Output of a DFT surrogate for materials that may not exist.

compound	symmetry	system	theory	remark	formation energy (E_F = E_g/2) [eV]
elemental silicon	No. 63	Pb at a substitutional site (PbSi), under the most favorable growth conditions for the defect	ML-r²SCAN with HSE06 band edges	further charges may be stable	1.38